{"compound": "GeTe(11-20) [R3m] with a HfRu(100) [Pm-3m] overlayer", "method": "ML-r2SCAN+rVV10", "remark": "this method failed a lab check", "work of separation [J/m²]": 3.18}